README: all listed values are machine-learned estimates of what the stated method would give and should not be cited as calculations or measurements. Some random noise has been added.

The overall cluster binding energy (all species neutral, positive when more stable than the fully separated parts) that surrogate HSE06 assigns to a monovacancy with three S and one Zn substituted in its first shell in germanium is 7.4 eV.
Surrogate r2SCAN predicts the segregation energy (negative when the best interface site is more stable than a site inside the semiconductor) for one Pt atom in an interstitial position in the interfacial region of Ga/Si(001) (remark: an idealized interface) to be -2.26 eV.
Density functional theory with surrogate HSE06 puts the binding energy (energy released when two neutral defects form a neutral pair) for a complex of substitutional Bi on the Hf site and one Co atom in place of a host Hf atom at nearest-neighbour separation in HfO2 (Pca21) at 4.4 eV.
System: the W(110)-on-β-gallia-type Ga2O3(100) interface carrying H at 4.3 atoms per nm² (remark: this method failed a lab check: a work of adhesion's change between two substrates); functional: surrogate r2SCAN+rVV10; relaxed separation work (lower of the values for leaving the impurity on the film or on the substrate): 1.13 J/m².
As for a film of Ce(111) on C54-type TiSi2(111) with 8.9 atoms of N per square nanometre at the interface (remark: this method has passed no lab check, and failed one on pairs that react), the relaxed work of separation with surrogate r2SCAN+rVV10 comes out at about 1.54 J/m2.
Within the surrogate HSE06 approximation, the neutral-pair binding energy for C at a site normally held by Ge as a nearest neighbour of the B_i defect in SiGe takes the value 2.87 eV.
The table lists the surrogate r2SCAN best-site segregation energy for one Cl atom in an interstitial position at the Pt2Si/SiGe(001) interface (remark: an idealized interface) as -2.69 eV.
Modelling the Ag interstitial at the interface of Si(001) with an overlayer of amorphous Nb2O5 (remark: an idealized interface; a learned potential made the glass) with surrogate r2SCAN, one finds that the segregation energy (best interface site versus semiconductor bulk, negative values favour pile-up) is -2.04 eV.
Result for a film of Au(111) on Co2Si-type Ni2Si(210) with O impurities at 4.8e14 cm⁻² at the interface (remark: not checked against measurements), surrogate r2SCAN level, relaxed separation energy per unit area: 0.9 J/m2.
The entry for the In_Al substitutional defect directly beside interstitial Cu in rhombohedral LaAlO3 (remark: all defects neutral) records the surrogate HSE06 pair binding energy as 0.4 eV.
When a pair of adjacent defects in Hf0.5Zr0.5O2 in hafnia's polar orthorhombic form, with Hf and Zr in alternate (001) planes comprising Mg on the Hf sublattice and the Pd_Hf substitutional defect is treated with surrogate HSE06, the pair binding strength (energy by which the neutral pair lies below its separate neutral constituents) is 0.6 eV.
The entry for S at a site normally held by Si where amorphous La0.9Ga0.1O1.5 meets SiGe(001) (remark: an idealized interface; a learned potential made the glass) records the surrogate r2SCAN interface segregation energy (referenced to the dopant inside the semiconductor, negative if the best interface site attracts it) as -1.8 eV.
Modelling the Ca(111)/rock salt-type TiN(110) junction incorporating H impurities at 5.0e14 cm⁻² (remark: not checked against measurements) with surrogate r2SCAN, one finds that the work of adhesion (energy per area to part the interface into relaxed surfaces, leaving the impurity where the energy is lower) is 2.75 J/m2.
For an interface holding Cl at a coverage of 3/4 ML between Cr(110) and FeB-type TiB(101) (remark: not checked against measurements), the film-substrate work of separation (including relaxation, with the impurity remaining on the surface where it is more stable) expected from surrogate r2SCAN is 1.67 J/m2.
The entry for vanadium at an interstitial site attached to a vacancy with three N on neighbouring lattice sites in Ge (Fd-3m) records the surrogate HSE06 sequential binding energy (energy with which the preformed neutral cluster holds one further neutral interstitial) as 3.83 eV.
The interface segregation energy (lowest-energy interface site minus semiconductor bulk site) obtained with surrogate r2SCAN for an extra vanadium atom between lattice sites where YSb meets Si(001) (remark: an idealized interface) is about -1.1 eV.
For a defect pair in germanium with Ag on a host lattice site next to Cd substituting for Ge, the surrogate HSE06 neutral binding energy (referenced to the two isolated neutral defects, positive if pairing is favoured) is 1.2 eV.
